{"compound": "P42/mnm IrO2(110) on Cmc21 Bi2GeO5(110)", "method": "ML-r2SCAN+rVV10", "remark": "this method failed a lab check", "work of interfacial separation [J/m2]": 1.47}
{"compound": "rhombohedral KSrPtTaO₆", "space_group": "R3m", "system": "(112̄0) face", "method": "ML-r2SCAN+rVV10", "VBM depth below vacuum [eV]": 5.98}
{"compound": "HfNiPdAl", "space_group": "P63mc", "method": "ML-DFT-r2SCAN", "plasma frequency [eV]": 4.43}
{"compound": "hexagonal Sc₂MnZnRu₂", "space_group": "P6₃/mmc", "method": "ML-DFT-r2SCAN", "heat of formation [eV/atom]": -0.37}
{"compound": "tetragonal V₂IrPd", "space_group": "P4/mmm", "method": "ML-DFT-r2SCAN", "plasma frequency [eV]": 5.07}
{"compound": "MgLi35N18", "space_group": "Cm", "system": "(201) surface", "method": "ML-DFT-r2SCAN", "surface formation energy [J/m2]": 0.67}
{"compound": "film of CuZn (110) on Re-ended ReB₂ (0001) (rhenium diboride type)", "method": "ML-r2SCAN+rVV10", "remark": "this method failed a lab check", "work of separation (WoS) [J/m2]": 3.89}
{"compound": "rhombohedral BiSbSe₃", "space_group": "R3m", "method": "ML-r2SCAN+rVV10", "static dielectric constant": 100}
{"compound": "tetragonal AuMnCu₄Zn₂", "space_group": "P4/mmm", "method": "ML-DFT-PBEsol", "heat of formation [eV/atom]": 0.00}
{"compound": "AgGaTeS", "space_group": "Cc", "system": "at 300 K", "method": "ML-r2SCAN+rVV10", "isotopically pure lattice thermal conductivity [W/m·K]": 0.90}
{"compound": "trigonal ordered Hf₀.₂₅Ti₀.₇₅Zn₂", "space_group": "P3m1", "system": "(0001) face", "method": "ML-RPBE", "H adsorption energy (RPBE) [eV]": -0.46}
{"compound": "monoclinic CsGaSb₂", "space_group": "C2/c", "method": "ML-r2SCAN+rVV10", "effective mass of holes [m_e]": 0.67}